Output of a DFT surrogate for known or invented materials

According to ML-r²SCAN, Ti5Be3 (space group P4/mmm) has a permittivity at 633 nm (ε1) of 0.3. According to ML-r²SCAN, Li3Ni4ScO12 (space group Im-3) has a magnetisation of 0.179 T. At the ML-r²SCAN level, trigonal Tb8TiCr4Se18 (space group P-3m1, trigonal) (remark: 4f moments left out) shows a size of the spin polarisation at Fermi level of 98.4 %. At the ML-r2SCAN with HSE06 band edges level, a Ta-site vacancy (V(Ta)) in trigonal BaNbTaO6 (space group P-31c, trigonal) (in the growth regime where the defect forms most readily) (remark: further charges may be stable) shows a formation energy with Fermi level at valence band top (charge -1) of 8.28 eV. According to ML-r²SCAN, cubic AuCuAgMg (space group F-43m, cubic) has a lead of parallel spins over the best other order of 2 meV per magnetic atom. At the ML-r²SCAN level, MoMnAlC (space group P-3m1) shows a magnetic moment of 0.118 μB per atom. At the ML-r2SCAN+rVV10 level, orthorhombic Zr4AlSe3 (space group Cmmm, orthorhombic) shows an interband ε2 (1.25 eV) of 21.7. At the ML-r2SCAN+rVV10 level, orthorhombic TlCaCl3 (thallium calcium chloride) (space group Pna21, orthorhombic) shows a vibrational free energy (50 K) of 20.8 meV/atom.